Approximate values from a learned model for possibly hypothetical materials (not calculations).

Calculations on the VSn2/3C-SiC (001) contact with ML-r2SCAN with HSE06 band edges (remark: this method failed a lab check) yield an electron barrier of 0.41 eV.
With ML-r2SCAN meta-GGA, we obtain for amorphous Ni61Co25B14 (remark: a learned potential made the glass; the modulus is about 15% above a fully relaxed glass's) a Young's modulus of 136 GPa.
Calculations on the Hg0.625Zn0.375Se0.0625Te0.9375/Hg0.375Cd0.625Se0.5625Te0.4375 interface, pseudomorphic on CdTe(001) with ML-HSE06+SOC (remark: this method failed a lab check) yield an electron barrier from the first layer into the second of -0.12 eV.
Calculations on the (001) CuMg3O8 surface in #2 (from the bulk band edges) with ML-HSE06 hybrid DFT yield an ionization potential of 6.88 eV.
Calculations on Mg_i migration in ordered Mg5Sn2Sb4.5P1.5 in #160 (ion charge: 2, path: the easiest) with ML-HSE06 on a learned potential's paths yield a migration barrier of 0.70 eV.
Calculations on Hf2GeIn in P4/mmm with ML-r2SCAN+rVV10 yield a bulk modulus of 121 GPa.
With ML-r2SCAN meta-GGA, we obtain for Co2La2Zn15 in #166 a predicted band gap of 0.00 eV.
With ML-r2SCAN meta-GGA, we obtain for a neutral Lu-site vacancy in orthorhombic lanthanum lutetium oxide (Lu-rich growth conditions) a formation energy of 13.43 eV.